## Ag3P11 (space group Cm)
ML-r2SCAN meta-GGA results
CBM effective mass: 0.6 m_0

## HgNa2Cs2As2 (space group R-3m)
ML-r²SCAN+rVV10 results
CBM effective mass: 0.3 m_0

## ZrErYSe2O7 (space group C2/c)
ML-r²SCAN+rVV10 results
CBM effective mass: 0.9 m_0

## ZnSiF6 (zinc fluorosilicate) (space group R-3)
ML-r2SCAN meta-GGA results
CBM effective mass: 0.6 m_0

## EuNa2IO6 (space group P2_1/c)
ML-r2SCAN meta-GGA results
CBM effective mass: 13 m_0

## ZnPbCl4 (space group I4_1/amd)
ML-r²SCAN+rVV10 results
CBM effective mass: 1.1 m_0

## Sr2Br3Cl (space group C2/m)
ML-r²SCAN+rVV10 results
CBM effective mass: 0.5 m_0

## MgSr3Sb2O9 (space group Cc)
ML-r2SCAN meta-GGA results
CBM effective mass: 0.4 m_0

## UCuNaSe3 (space group Cmcm)
ML-r2SCAN meta-GGA results
CBM effective mass: 3 m_0

## Pr2Mo2O9 (space group P21/c)
ML-r2SCAN meta-GGA results
CBM effective mass: 7 m_0

## Pa2CaCu2O8 (space group R-3)
ML-r2SCAN meta-GGA results
CBM effective mass: 8 m_0

## C4H2Ag2O4 (space group P21/c)
ML-r²SCAN+rVV10 results
CBM effective mass: 1.8 m_0

## NiMnOF2 (space group P4_2/m)
ML-r2SCAN meta-GGA results
CBM effective mass: 1.3 m_0

## TlNpSe2 (space group R-3m)
ML-r²SCAN+rVV10 results
CBM effective mass: 1.0 m_0

## Ga2Pt2O7 (space group C2/m)
ML-r2SCAN meta-GGA results
CBM effective mass: 1.1 m_0

## C17H18FeSr (space group P1)
ML-r²SCAN+rVV10 results
CBM effective mass: 6 m_0

## VZr3P6S24 (space group R3)
ML-r²SCAN+U results
CBM effective mass: 10 m_0

## Cs4Li2MgHfAs4 (space group P2)
ML-r2SCAN meta-GGA results
CBM effective mass: 0.9 m_0

## Nb2Na7O9 (space group P-1)
ML-HSE06 with spin-orbit coupling where it matters, over all directions results
CBM effective mass: 11 m_0

## Ag2Y4Li2Te7Se (space group P3m1)
ML-r2SCAN meta-GGA results
CBM effective mass: 0.6 m_0

## Fr2TlCaCl5 (space group P4/mmm)
ML-r²SCAN+rVV10 results
CBM effective mass: 0.7 m_0

## CaFe3Se4O12 (space group P1)
ML-r²SCAN+U results
CBM effective mass: 16 m_0

## BaTiMo2S8 (space group P321)
ML-r²SCAN+U results
CBM effective mass: 3 m_0

## Bi2ReTl3F13 (space group P1)
ML-r2SCAN meta-GGA results
CBM effective mass: 8 m_0